Surrogate-model predictions

formula	method	remark	ideal work of separation [J m-2]
ZrRu(110)/PdSi(111) interface	ML-predicted r2SCAN+rVV10	-	3.86
c-BN(110)/In4Te3(010) interface	ML-predicted r2SCAN+rVV10	-	0.29
Nb5Se4(100)/Y2Ti2O7(110) interface	ML-predicted r2SCAN+rVV10	this method failed a lab check: work of separation	1.1
tetragonal MoO2(101)/YNiSb(110) interface	ML-predicted r2SCAN+rVV10	this method failed a lab check: work of separation	2.24
cubic PbTiO3(110)/cubic ZnS(110) interface	ML-predicted r2SCAN+rVV10	-	1.33
CuPd(110)/CaTiO3(001) interface	ML-predicted r2SCAN+rVV10	this method failed a lab check: a work of adhesion's change between two substrates	1.17
P21/c MoO2(010) on Pm-3m SrTl(110)	ML-predicted r2SCAN+rVV10	-	1.48
Fm-3m Al(110) on Fm-3m CsH(100)	ML-predicted r2SCAN+rVV10	this method failed a lab check: work of separation	0.48
MoSi2(001)/WN(10-10) interface	ML-predicted r2SCAN+rVV10	-	1.87
Pr2O2Te(101)/Ba2ZnN2(101) interface	ML-predicted r2SCAN+rVV10	-	1.81
YSe(100)/Pd(110) interface	ML-predicted r2SCAN+rVV10	-	3.39
HoAs(100)/Ta2N(11-2-1) interface	ML-predicted r2SCAN+rVV10	-	2.22